MgCd<sub>2</sub>S<sub>3</sub> [Imm2, no. 44] | ML-r²SCAN+rVV10 | energy spacing of the two uppermost valence bands 0.01 eV
C<sub>11</sub>H<sub>15</sub>N<sub>3</sub>O<sub>5</sub> [P-1, no. 2] | ML-r²SCAN+rVV10 | energy spacing of the two uppermost valence bands 0.04 eV
BaLaPbNbO<sub>6</sub> [P1, no. 1] | ML-DFT (r2SCAN) | energy spacing of the two uppermost valence bands 0.41 eV
CuLiLa<sub>2</sub>O<sub>4</sub> [Cmcm, no. 63] | ML-DFT (r2SCAN) | energy spacing of the two uppermost valence bands 0.00 eV
Dy<sub>3</sub>Lu<sub>3</sub>BrClO<sub>8</sub> [P-1, no. 2] | ML-DFT (r2SCAN) | energy spacing of the two uppermost valence bands 0.03 eV
GdSc<sub>15</sub>O<sub>24</sub> [C2, no. 5] | ML-DFT (r2SCAN) | energy spacing of the two uppermost valence bands 0.00 eV
K4Ga2SiGeP2 [Fmmm] | ML-DFT (r2SCAN) | energy spacing of the two uppermost valence bands 0.35 eV
Rb2LiAlBi2 [Ibam] | ML-r²SCAN+rVV10 | energy spacing of the two uppermost valence bands 0.07 eV
K2TiF6 [P-3m1] | ML-DFT (r2SCAN) | energy spacing of the two uppermost valence bands 0.00 eV
CdBeSe<sub>2</sub> [Pmc2<sub>1</sub>, no. 26] | ML-DFT (r2SCAN) | energy spacing of the two uppermost valence bands 0.04 eV
FrF<sub>5</sub> [C2/c, no. 15] | ML-DFT (r2SCAN) | energy spacing of the two uppermost valence bands 0.00 eV
KTlBeBr<sub>4</sub> [P2<sub>1</sub>/m, no. 11] | ML-r²SCAN+rVV10 | energy spacing of the two uppermost valence bands 0.01 eV
RbWO<sub>2</sub>(PO<sub>4</sub>) [Fddd, no. 70] | ML-DFT (r2SCAN) | energy spacing of the two uppermost valence bands 0.00 eV
SrCa<sub>2</sub>Te<sub>3</sub> [P-3m1, no. 164] | ML-r²SCAN+rVV10 | energy spacing of the two uppermost valence bands 0.00 eV
C12H8CuN2O4 [Cc] | ML-r²SCAN+rVV10 | energy spacing of the two uppermost valence bands 0.00 eV
BaMnB2O5 [P2/m] | ML-DFT (r2SCAN) | energy spacing of the two uppermost valence bands 0.01 eV
Sr<sub>3</sub>ZnSb<sub>2</sub>O<sub>9</sub> [P-3m1, no. 164] | ML-DFT (r2SCAN) | energy spacing of the two uppermost valence bands 0.01 eV
CdMgS<sub>2</sub> [Pmc2<sub>1</sub>, no. 26] | ML-DFT (r2SCAN) | energy spacing of the two uppermost valence bands 0.00 eV
AlAsS<sub>4</sub> [P-42c, no. 112] | ML-r²SCAN+rVV10 | energy spacing of the two uppermost valence bands 0.36 eV
NaTlBeCl<sub>4</sub> [P2<sub>1</sub>/m, no. 11] | ML-r²SCAN+rVV10 | energy spacing of the two uppermost valence bands 0.02 eV
NaAgNb<sub>2</sub>O<sub>4</sub> [P-3m1, no. 164] | ML-DFT (r2SCAN) | energy spacing of the two uppermost valence bands 0.39 eV
Ba<sub>2</sub>InAsSe<sub>5</sub> [Cmc2<sub>1</sub>, no. 36] | ML-r²SCAN+rVV10 | energy spacing of the two uppermost valence bands 0.27 eV
zinc phosphorus triselenide [R-3, no. 148] | ML-r²SCAN+rVV10 | energy spacing of the two uppermost valence bands 0.14 eV
Cs<sub>2</sub>Sr<sub>2</sub>SbAsO<sub>6</sub> [P-3, no. 147] | ML-DFT (r2SCAN) | energy spacing of the two uppermost valence bands 0.38 eV
K2Hg2PtCl8 [C2/m] | ML-r²SCAN+rVV10 | energy spacing of the two uppermost valence bands 0.07 eV
Cs<sub>4</sub>Ga<sub>2</sub>HgPo<sub>5</sub> [P23, no. 195] | ML-r²SCAN+rVV10 | energy spacing of the two uppermost valence bands 0.00 eV
Ca3In2N4 [C2/m] | ML-DFT (r2SCAN) | energy spacing of the two uppermost valence bands 0.22 eV
NdMoN<sub>3</sub> [R3c, no. 161] | ML-DFT (r2SCAN) | energy spacing of the two uppermost valence bands 0.19 eV
C14H15N5S4 [P-1] | ML-r²SCAN+rVV10 | energy spacing of the two uppermost valence bands 0.06 eV
C<sub>8</sub>H<sub>20</sub>ClRhNO<sub>3</sub> [C2, no. 5] | ML-r²SCAN+rVV10 | energy spacing of the two uppermost valence bands 0.03 eV
FrCsNa<sub>2</sub>In<sub>4</sub>Cl<sub>16</sub> [P2/c, no. 13] | ML-r²SCAN+rVV10 | energy spacing of the two uppermost valence bands 0.00 eV
LiInTiO<sub>4</sub> [Pnnm, no. 58] | ML-DFT (r2SCAN) | energy spacing of the two uppermost valence bands 0.00 eV